1. Zr (space group P63/mmc), dilute Au solute: ML-r2SCAN meta-GGA enthalpy of solution from the pure element -0.70 eV